Approximate values from a learned model.

ML-r²SCAN+rVV10 predicts that C12H18N2Zn [P31, no. 144] has a m_e* of 4.6 m_0.
ML-r²SCAN with HSE06 band edges predicts that CuGa2 on InAlAs2(001) (remark: this method failed a lab check) has an n-SBH of 0.64 eV.
ML-DFT-r2SCAN predicts that TcKCsF6 [P-31c, no. 163] has a hole eff. mass of 48 m_0.
ML-DFT-r2SCAN gives PdCo3 [P4/mmm, no. 123] a K_0 of 201 GPa.